Calculated results with some random noise added

compound, symmetry, case, method, +2/+1 transition level relative to the CBM (downward) [eV]
α-Al2O3, R-3c, carbon replacing an aluminum atom paired with interstitial oxygen, approximate HSE06, 6.23